At the ML-r2SCAN+U level, Sr<sub>3</sub>W<sub>2</sub>O<sub>9</sub> (strontium tungsten oxide) (C2/c) shows an electronic permittivity of 4.35.

At the ML-HSE level, Ba<sub>2</sub>Sr<sub>3</sub>Ta<sub>4</sub>O<sub>15</sub> (barium strontium tantalum oxide) (Pm) shows an electronic permittivity of 4.04.

At the ML-HSE level, Ba4Se3S (Cmmm) shows an electronic permittivity of 4.57.

At the ML-r2SCAN0 level, SrAgScF<sub>6</sub> (strontium silver scandium fluoride) (P-31c) shows an electronic permittivity of 2.08.

According to ML-r²SCAN, BaGa<sub>2</sub>O<sub>6</sub>Zr (R-3c) has an electronic permittivity by r2SCAN of 3.53.

According to ML-r²SCAN, Dy<sub>3</sub>CuTiS<sub>7</sub> (dysprosium copper titanium sulfide) (P6<sub>3</sub>) has an electronic permittivity of 8.4.

According to ML-r²SCAN, As<sub>16</sub>Cu<sub>15</sub>S<sub>32</sub>Sc (P-4) has an electronic permittivity by r2SCAN of 11.2.

According to ML-r²SCAN, Sr3Cd2P2Se2 (R-3m) has an electronic permittivity by r2SCAN of 6.82.

At the ML-r²SCAN level, Ga<sub>4</sub>Ge<sub>3</sub> (gallium germanide) (P6<sub>3</sub>/m) shows an electronic permittivity by r2SCAN of 23.6.

At the ML-HSE06, on the structure from r2SCAN+rVV10 level, K2SeO3 (P-3m1) shows an electronic permittivity in HSE06 of 2.53.

According to ML-r²SCAN, BLaO<sub>3</sub> (P-1) has an electronic permittivity of 3.50.

At the ML-r²SCAN level, CdO<sub>4</sub>SiSr (Ama2) shows an electronic permittivity of 3.18.

According to ML-HSE, Sr5Pa3Co4WO21 (C2/m) has an electronic permittivity of 5.07.

At the ML-r²SCAN level, N<sub>2</sub>O<sub>3</sub>Zr<sub>3</sub> (Cmc2<sub>1</sub>) shows an electronic permittivity of 5.46.

At the ML-r²SCAN level, K3NiO2 (P41212) shows an electronic permittivity by r2SCAN of 3.41.

According to ML-HSE, Ga<sub>8</sub>Li<sub>5</sub>O<sub>40</sub>Rh<sub>12</sub>Tl<sub>5</sub> (P4/mbm) has an electronic permittivity of 5.66.

At the ML-HSE level, CsYMo<sub>2</sub>O<sub>8</sub> (cesium yttrium molybdenum oxide) (P-1) shows an electronic permittivity of 3.14.

According to ML-r2SCAN+U and HSE06, KNiAlF<sub>6</sub> (potassium nickel aluminum fluoride) (Imma) has an electronic permittivity of 1.98.

According to ML-HSE, ZnTa<sub>2</sub>O<sub>6</sub> (zinc tantalum oxide) (P-31m) has an electronic permittivity of 4.47.

At the ML-r²SCAN level, Cs<sub>2</sub>F<sub>4</sub>O<sub>2</sub>U (C2/m) shows an electronic permittivity of 2.48.

According to ML-HSE06, on the structure from r2SCAN, Bi<sub>11</sub>O<sub>20</sub>P (P1) has an electronic permittivity in HSE06 of 5.03.

At the ML-r²SCAN level, Al<sub>4</sub>B<sub>6</sub>S<sub>3</sub>Si<sub>2</sub> (P42<sub>1</sub>2) shows an electronic permittivity by r2SCAN of 9.5.

According to ML-HSE, Ga<sub>6</sub>H<sub>4</sub>HgIr<sub>2</sub>O<sub>16</sub> (P-1) has an electronic permittivity of 4.38.

At the ML-r²SCAN level, BaCGe3S9 (P-6c2) shows an electronic permittivity of 4.79.

At the ML-r²SCAN level, CaPu2HgP4O16 (Pna21) shows an electronic permittivity by r2SCAN of 3.40.

According to ML-r²SCAN, ZnAl<sub>2</sub>TiN<sub>4</sub> (zinc aluminum titanium nitride) (Pc) has an electronic permittivity by r2SCAN of 5.63.

According to ML-r²SCAN, NaSr<sub>2</sub>ReN<sub>4</sub> (sodium strontium rhenium nitride) (P2<sub>1</sub>/m) has an electronic permittivity of 4.55.

At the ML-HSE level, CoAl3(BO3)4 (P-1) shows an electronic permittivity of 3.50.

At the ML-r2SCANh level, CF<sub>6</sub>Hf<sub>2</sub>N<sub>2</sub> (I222) shows an electronic permittivity of 2.76.

According to ML-r²SCAN, F<sub>6</sub>GeMg (R-3) has an electronic permittivity by r2SCAN of 2.00.

According to ML-HSE, N<sub>2</sub>O<sub>9</sub>ThTi (P4<sub>2</sub>/mnm) has an electronic permittivity of 3.03.

At the ML-r2SCAN+U and HSE06 level, MnInF<sub>5</sub>·2H<sub>2</sub>O (Imma) shows an electronic permittivity of 2.14.